Estimates for ideal, clean interfaces

ML-r2SCAN+rVV10 run on TiRu (110) covered by actinium (111) finished: ideal work of separation (W_sep) = 2.87 J m⁻²
ML-r2SCAN+rVV10 run on discandium carbide (0001) covered by niobium phosphide (001) finished: ideal work of separation (W_sep) = 2.92 J m⁻²
ML-r2SCAN+rVV10 run on platinum (100) covered by tungsten disilicide (001) finished: ideal work of separation (W_sep) = 5.36 J m⁻²
ML-r2SCAN+rVV10 run on molybdenum phosphide (10-11) covered by Ti₃O (10-11) finished: ideal work of separation (W_sep) = 4.16 J m⁻²
ML-r2SCAN+rVV10 run on tungsten carbide (10-10) covered by MnPd (101) finished: ideal work of separation (W_sep) = 3.24 J m⁻²
ML-r2SCAN+rVV10 run on Fd-3m NdPt2(110) on Pnma CaTiO3(010) (remark: this method failed a lab check: work of separation) finished: ideal work of separation (W_sep) = 2.17 J m⁻²
ML-r2SCAN+rVV10 run on hexagonal yttrium disilicide (11-20) covered by lithium (110) finished: ideal work of separation (W_sep) = 1.5 J m⁻²
ML-r2SCAN+rVV10 run on lanthanum yttrium oxide (100) covered by Pb₂OClF (010) finished: ideal work of separation (W_sep) = 0.62 J m⁻²
ML-r2SCAN+rVV10 run on P213 RhSi(110) on Pnnm NiSb2(101) finished: ideal work of separation (W_sep) = 1.72 J m⁻²
ML-r2SCAN+rVV10 run on V₃Sb (100) covered by holmium (10-10) finished: ideal work of separation (W_sep) = 3.06 J m⁻²
ML-r2SCAN+rVV10 run on tantalum phosphide (103) covered by FeCo (110) finished: ideal work of separation (W_sep) = 3.56 J m⁻²
ML-r2SCAN+rVV10 run on iridium (001)/molybdenum disilicide (001) interface (remark: this method has passed no lab check, and failed one on pairs that react) finished: separation work = 5.36 J m⁻²
ML-r2SCAN+rVV10 run on Fm-3m Co(111) on Pmc21 AlInN2(110) [wurtzite (10-10)] (remark: this method failed a lab check: work of separation) finished: ideal work of separation (W_sep) = 2.08 J m⁻²
ML-r2SCAN+rVV10 run on potassium cuprate(III) (110) covered by calcium tungstate (101) finished: ideal work of separation (W_sep) = 0.89 J m⁻²
ML-r2SCAN+rVV10 run on molybdenum diselenide (0001) covered by NaErS₂ (10-14) finished: ideal work of separation (W_sep) = 0.32 J m⁻²
ML-r2SCAN+rVV10 run on diiridium phosphide (100) covered by Co₂FeAl (110) finished: ideal work of separation (W_sep) = 5.28 J m⁻²
ML-r2SCAN+rVV10 run on actinium oxide (0001) covered by ruthenium (0001) (remark: this method failed a lab check: work of separation) finished: ideal work of separation (W_sep) = 1.67 J m⁻²
ML-r2SCAN+rVV10 run on PdHg (110) covered by LaGa₂ (0001) finished: ideal work of separation (W_sep) = 2.36 J m⁻²
ML-r2SCAN+rVV10 run on Fm-3m Cu(111) on I4/mmm Ba2PbO4(001) (remark: this method failed a lab check: work of separation) finished: ideal work of separation (W_sep) = 1.06 J m⁻²
ML-r2SCAN+rVV10 run on copper cadmium germanium sulfide (010) covered by YCu₅ (10-10) (remark: this method failed a lab check: work of separation) finished: ideal work of separation (W_sep) = 1.94 J m⁻²
ML-r2SCAN+rVV10 run on rhombohedral gallium oxide (01-12) covered by LaNi₂ (110) (remark: this method failed a lab check: work of separation) finished: ideal work of separation (W_sep) = 2.47 J m⁻²
ML-r2SCAN+rVV10 run on molybdenum (110)/W-terminated ditungsten boride (001) interface (remark: this method has passed no lab check, and failed one on pairs that react) finished: separation work = 6.2 J m⁻²
ML-r2SCAN+rVV10 run on calcium magnesium nitride (0001) covered by boron subarsenide (0001) finished: ideal work of separation (W_sep) = 1.91 J m⁻²
ML-r2SCAN+rVV10 run on barium stannate (100) covered by ruthenium aluminide (110) (remark: this method failed a lab check: work of separation) finished: ideal work of separation (W_sep) = 2.09 J m⁻²